Machine-learning estimates for materials that may not exist (not calculations).

amorphous Sn53Zn27W14In6 oxide by ML-r2SCAN with HSE06's shift (remark: a learned potential made the glass; this method failed a lab check) -> predicted Tauc gap 3.08 eV
MgSiAs2(001) [I-42d]/ZnS(110) [F-43m] junction by ML-r2SCAN+rVV10 with HSE06 band edges -> valence offset (film less substrate) 1.26 eV
As4BeMgSn2 in I-4, #82, C dopant on an As site by ML-DFT-HSE06 (remark: further charges may be stable) -> transition level above valence band (+1/0) 0.01 eV
Pt3Sn(111) coating on rock salt-structured NaF(110) by ML-r2SCAN+rVV10 with HSE06 band edges -> electron barrier 3.88 eV
F18FeMn2Ti3 in P-1, #2 by ML-r2SCAN+U and HSE06 -> static dielectric constant 8.0
Co4NbPdS3Se6 in P4mm, #99, (114) surface plane by ML-r2SCAN+rVV10 -> surface energy 0.72 J/m2
C28N12SbSi30Tl in Cc, #9, (010) surface plane by ML-r2SCAN+rVV10 -> surface energy 2.64 J/m2
BeNiS4Ta2Te4 in Pmmm, #47 by ML-r2SCAN+rVV10 -> shear modulus 22.0 GPa
film of AgNi on a-SiO2 by ML-DFT-r2SCAN (remark: a learned potential made the glass) -> unrelaxed work of separation 0.17 J/m²
BiScO3/PbSnO3, (001) orientation, at the in-plane lattice constant of BiAl0.5Lu0.5O3 by an ML model of a dielectric-dependent hybrid+SOC (remark: this method failed a lab check) -> electron barrier from the first layer into the second -0.64 eV
Fe2O16S4Zn in P-1, #2, (001) surface plane by an ML model of the study of adsorption in HSE06 (starting from r2SCAN's structures) -> adsorption energy of NH3 by HSE06 -1.36 eV
Si1−xSnx (x = 0.0625)/In0.4375Al0.1875Ga0.375As0.75Sb0.25, (110) orientation, at the in-plane lattice constant of Si by ML-HSE06+SOC (remark: this method failed a lab check) -> hole barrier from the first layer into the second -0.69 eV
1L ZrSe3 in contact with Al(100) by ML-r2SCAN+rVV10 with HSE06 band edges (remark: this method failed a lab check) -> electron barrier 0.28 eV
amorphous niobium-iron-tin-boron (45 at.% Nb, 18 at.% Fe, 16 at.% Sn and 21 at.% B) by ML-DFT-r2SCAN (remark: a learned potential made the glass) -> formation energy -0.05 eV/atom
PdSn3Te7 in Pnma, #62 by ML-DFT-r2SCAN -> bulk modulus 21.2 GPa
Tl(0001) coating on valentinite-structured Sb2O3(100) by ML-r2SCAN+rVV10 with HSE06 band edges -> electron barrier 0.85 eV
AgCuSn4 in C2/c, #15 by ML-DFT-r2SCAN -> bulk modulus 58 GPa
MgRu2Te5 in P2_1/c, #14 by ML-TASK -> predicted band gap 0.77 eV
Hf2K2Se5 in Cmc2_1, #36 by ML-r2SCAN+rVV10 (remark: without LO-TO splitting) -> highest zone-center phonon frequency 251 cm-1
As4BaCaSr4 in P-3m1, #164, T = 300 K by ML-r2SCAN+rVV10 -> isotopically pure lattice thermal conductivity 1.09 W/(m K)
Al3MoO6 in P2_1/c, #14, (112) surface plane by ML-DFT-r2SCAN -> ionization energy 4.98 eV
In4PrSn in Cmcm, #63, In and Sn on each other's sites, charge: 0 by ML-DFT-r2SCAN -> energy to exchange two nearby atoms 0.17 eV
Pt4Ru5 in I4/mmm, #139, (110) surface plane by ML-DFT-r2SCAN -> work function 5.10 eV
stack with a mixed oxide of dysprosium (50%) and thallium (50%) between amorphous SiO2 and amorphous HfO2 by ML-DFT-r2SCAN (remark: a learned potential made the glass; this method failed a lab check; the HfO2 is largely crystalline) -> threshold shift -0.795 V
Co8Pt in I4/mmm by ML-DFT-r2SCAN -> shear modulus 99 GPa
Al(001) coating on rock salt-structured CaO(001) by ML-r2SCAN+rVV10 with HSE06 band edges -> electron barrier 1.82 eV
ScNiGa2/InAs(110) by ML-DFT-r2SCAN -> interface energy 0.44 J/m²
Nb(110) coating on Al-terminated γ-LiAlO2-structured LiAlO2(101) by ML-r2SCAN+rVV10 with HSE06 band edges -> electron barrier 2.63 eV
CoAl/diamond(100) by ML-r2SCAN with HSE06 band edges (remark: this method failed a lab check) -> electron barrier 4.28 eV
InSe(0001) [R3m] contacted by Be(0001) [P6_3/mmc] by ML-r2SCAN+rVV10 with HSE06 band edges (remark: this method failed a lab check) -> electron barrier 0.57 eV
As2Ca4Cs2Sn in P-3m1, #164, (10-11) surface plane by ML-DFT-r2SCAN -> surface energy 0.36 J/m2
Tl2ZrBr5F in Cm by ML-r2SCAN+rVV10 -> predicted band gap 2.94 eV